Estimated by a model fitted to DFT

We ran ML-predicted HSE06 on the nearest-neighbour configuration of the Mg-on-Ga substitution and Ni on the Ga sublattice in β-Ga2O3 (remark: shallow levels aren't counted) and found that its +1/0 level relative to the VBM is 0.7 eV.
When the Mo_Al-Cu_i pair in alpha-Al2O3 is calculated with ML-estimated HSE06, the binding energy (positive if they attract) (Mo_Al(+3) + Cu_i(+2) → Mo_Al–Cu_i(+5)) is -1.96 eV.
When the As_O-Y_Si pair in α-quartz SiO2 is calculated with ML-estimated HSE06, the binding energy (positive if they attract) (As_O(0) + Y_Si(-1) → As_O–Y_Si(-1)) is 0.88 eV.
We ran ML-predicted HSE06 on a complex of lutetium at a gallium site and a Ta_Ga substitution in zinc-blende GaAs and found that its stabilization energy of the pair in Lu_Ga(0) + Ta_Ga(0) → Lu_Ga–Ta_Ga(0) is 0.11 eV.
We ran ML-estimated HSE06 on the first-neighbour pair formed by a single In atom replacing Ti and substitutional La on the Ti site in anatase (TiO2) and found that its binding energy (positive if they attract) (Fermi level at mid-gap) is -0.1 eV.
We ran ML-HSE06 on one Au atom in place of a host C atom immediately neighbouring O occupying one C site in zinc-blende SiC (remark: shallow levels aren't counted) and found that its +1/0 thermodynamic level (from VBM) is 1.17 eV.
We ran ML-HSE06 on substitutional As on the Hf site as a nearest neighbour of the Ca-on-Hf substitution in monoclinic HfO2 (space group P21/c) (remark: shallow levels aren't counted) and found that its transition level above valence band (+1/-1) is 1.16 eV.
We ran surrogate HSE06 on the Na_In-Si_In pair in ZB InP (remark: shallow levels aren't counted) and found that its 0/-1 ionization level above the VBM is 0.21 eV.
We ran ML-HSE06 on a nearest-neighbor pair of interstitial Ni and Zr at an O site in m-ZrO2 (remark: shallow levels aren't counted) and found that its energy of the +7/+6 transition above the valence band top is 1.65 eV.
We ran ML-estimated HSE06 on the Hf_Ga-F_i pair in wurtzite GaN and found that its neutral binding energy is 3.55 eV.
When K replacing an Al atom paired with a missing Al atom in wurtzite AlN (space group P63mc) is calculated with surrogate HSE06 (remark: shallow levels aren't counted), the ε(+2/+1) measured down from the conduction band edge is 5.32 eV.
We ran surrogate HSE06 on an Ag atom occupying an In site paired with interstitial Li in bixbyite In2O3 and found that its energy gain upon Ag_In(-1) + Li_i(+1) → Ag_In–Li_i(0) is 0.82 eV.
When the Cr interstitial in charge state +1 in Si (space group Fd-3m) (diamond-cubic) is calculated with ML-HSE06, the activation energy for migration is 0.72 eV.
When a complex of Hf substituting for Ge and S replacing a Ge atom in germanium is calculated with ML-HSE06, the Fermi-level-dependent binding energy at mid-gap is 0.85 eV.
When the nearest-neighbour configuration of the O vacancy and one Hf atom in place of a host Sc atom in cubic Sc2O3 is calculated with estimated HSE06, the fixed-charge binding energy (q = +2) is -0.36 eV.
When the S_C-Na_i pair in C (space group Fd-3m) is calculated with ML-predicted HSE06 (remark: shallow levels aren't counted), the charge transition level (+2/+1) below the conduction band minimum is 3.18 eV.
We ran ML-estimated HSE06 on the nearest-neighbour configuration of the Si_La substitutional defect and one Be atom in an interstitial position in hexagonal La2O3 and found that its binding energy of the +3 complex is 0.61 eV.
We ran ML-estimated HSE06 on a single Cu atom replacing Ga next to substitutional In on the Ga site in cubic GaP and found that its binding energy of the complex formed via Cu_Ga(-2) + In_Ga(0) → Cu_Ga–In_Ga(-2) is 0.03 eV.
When an As atom occupying a Hf site paired with substitutional N on the O sublattice in HfZrO4 (space group Pc) (an ordered alloy) is calculated with surrogate HSE06 (remark: shallow levels aren't counted), the E(+6/+4) − E_VBM is 0.95 eV.
We ran surrogate HSE06 on a complex of I on the N site and a vacant B site in bulk hexagonal BN and found that its complex binding energy for total charge +1 is 6.87 eV.
When the +1 state of interstitially diffusing Nb in Si3N4 (β-phase) is calculated with ML-estimated r2SCAN, the hopping barrier for long-range diffusion is 0.84 eV.
We ran ML-estimated HSE06 on a single Na interstitial paired with one O atom in place of a host Se atom at nearest-neighbour distance in bulk 2H-WSe2 and found that its binding energy in the neutral charge state is 0.03 eV.
When Ag in place of one Cd atom paired with Na replacing a Cd atom in zinc-blende CdTe is calculated with ML-HSE06, the binding energy of the neutral pair is 0.17 eV.
When Li on Y's site next to Sr on Y's site in cubic Y2O3 (space group Ia-3) is calculated with surrogate HSE06 (remark: shallow levels aren't counted), the -2/-3 thermodynamic level below the CBM is 3.88 eV.